Surrogate-model predictions

{"compound": "wurtzite GaN", "system": "1NN complex of Mn on the Ga sublattice with P occupying one N site", "method": "estimated HSE06", "remark": "shallow levels aren't counted", "depth of the +1/0 level below the CBM [eV]": 2.17}
{"compound": "germanium", "system": "first-neighbour pair formed by one Cr atom in place of a host Ge atom and a single N atom replacing Ge", "method": "ML-estimated HSE06", "remark": "shallow levels aren't counted", "transition level below conduction band (+1/0) [eV]": 0.49}
{"compound": "hexagonal La2O3", "system": "S on the O sublattice in the first coordination shell of Fe occupying one La site", "method": "ML-HSE06", "remark": "shallow levels aren't counted", "-2/-3 thermodynamic level below the CBM [eV]": 0.48}
{"compound": "cubic BN", "system": "nearest-neighbor pair of a Ge atom occupying a B site and Br substituting for N", "method": "surrogate HSE06", "remark": "shallow levels aren't counted", "energy of the 0/-1 transition below the conduction band bottom [eV]": 0.3}
{"compound": "SiGe, ordered as zinc blende (the real alloy is random)", "system": "Al_Ge substitutional defect next to interstitial F", "method": "estimated HSE06", "remark": "shallow levels aren't counted", "0/-2 thermodynamic level below the CBM [eV]": 0.18}
{"compound": "alpha-Al2O3", "system": "one P atom in place of a host Al atom as a nearest neighbour of N at a site normally held by O", "method": "surrogate HSE06", "remark": "shallow levels aren't counted", "charge transition level (+5/+3) below the conduction band minimum [eV]": 7.69}
{"compound": "fluorite CaF2", "system": "nearest-neighbor pair of a H interstitial and interstitial Be", "method": "estimated HSE06", "remark": "shallow levels aren't counted", "+1/-1 transition level relative to the CBM (downward) [eV]": 1.51}
{"compound": "orthorhombic Si2N2O", "system": "Cl on O's site next to interstitial Li", "method": "surrogate HSE06", "remark": "shallow levels aren't counted", "+2/0 thermodynamic level below the CBM [eV]": 3.14}
{"compound": "alpha-quartz GeO2", "system": "complex of Cd substituting for Ge and Ti substituting for Ge", "method": "surrogate HSE06", "remark": "shallow levels aren't counted", "depth of the 0/-1 level below the CBM [eV]": 3.44}
{"compound": "4H-SiC", "space_group": "P63mc", "system": "N on Si's site next to Sc on Si's site", "method": "ML-predicted HSE06", "remark": "shallow levels aren't counted", "transition level below conduction band (-1/-2) [eV]": 0.19}
{"compound": "zinc-blende GaAs", "space_group": "F-43m", "system": "Mn_Ga-Se_As complex", "method": "ML-HSE06", "remark": "shallow levels aren't counted", "depth of the +1/0 level below the CBM [eV]": 1.31}
{"compound": "2H-MoS2", "space_group": "P63/mmc", "system": "Si_Mo-W_Mo pair", "method": "ML-predicted HSE06", "remark": "shallow levels aren't counted", "ε(0/-1) measured down from the conduction band edge [eV]": 1.15}
{"compound": "bulk 2H-WS2", "system": "nearest-neighbor pair of interstitial Cu and an extra, interstitial C atom", "method": "ML-HSE06", "remark": "shallow levels aren't counted", "energy of the 0/-1 transition below the conduction band bottom [eV]": 0.71}
{"compound": "monoclinic HfO2", "space_group": "P21/c", "system": "Cd on the Hf sublattice as a nearest neighbour of the O vacancy", "method": "ML-estimated HSE06", "remark": "shallow levels aren't counted", "transition level below conduction band (+2/0) [eV]": 4.99}
{"compound": "zinc-blende InP", "space_group": "F-43m", "system": "first-neighbour pair formed by Ta substituting for In and the Sr-on-In substitution", "method": "ML-estimated HSE06", "remark": "shallow levels aren't counted", "+1/0 thermodynamic level below the CBM [eV]": 0.08}
{"compound": "C", "space_group": "Fd-3m", "system": "Fe at an interstitial site as a nearest neighbour of the K_C substitutional defect", "method": "ML-estimated HSE06", "remark": "shallow levels aren't counted", "transition level below conduction band (+1/0) [eV]": 3.51}
{"compound": "periclase (MgO)", "system": "Re_Mg-K_i pair", "method": "ML-predicted HSE06", "remark": "shallow levels aren't counted", "0/-1 transition level relative to the CBM (downward) [eV]": 0.25}
{"compound": "bromellite (BeO)", "system": "gallium at a beryllium site next to a Co_i interstitial", "method": "ML-HSE06", "remark": "shallow levels aren't counted", "distance of the +1/0 level below the conduction band [eV]": 3.47}